{"formula": "largely disordered IrPb/a-HfO₂ interface", "xc": "ML-r2SCAN", "remark": "a learned potential made the glass; this method failed a lab check", "effective work function [eV]": 4.30}
{"formula": "BaSrH₃I", "sg": "Pmmn", "xc": "ML-r2SCAN", "energy of formation [eV per atom]": -1.03}
{"formula": "Hf₇TiO₁₆", "sg": "F-43m", "xc": "ML-r2SCAN", "hole mass [m_e]": 2.40}
{"formula": "Ni₂B(211) [I4/mcm]/NbSi₂(10-10) [P6₂22] stack, coincidence cell 2", "xc": "ML-r2SCAN+rVV10", "remark": "this method failed a lab check", "work of separation [J/m²]": 4.09}
{"formula": "FeTiSnO₆", "sg": "P2₁/m", "xc": "ML-r2SCAN+U", "hole mass [m_e]": 2.70}
{"formula": "Sc3SO6", "sg": "Cc", "xc": "ML-r2SCAN+rVV10", "mean electron mass [electron masses]": 3.4}
{"formula": "Y4O4Se3", "sg": "Amm2", "case": "Y migration by the vacancy mechanism, charge: 2, path: the easiest", "xc": "ML-HSE06 on a learned potential's paths", "migration barrier [eV]": 2.18}
{"formula": "monolayer MoSSe (Se side down) on Fe(110)", "xc": "ML-r2SCAN+rVV10", "unrelaxed work of separation [J/m²]": 1.38}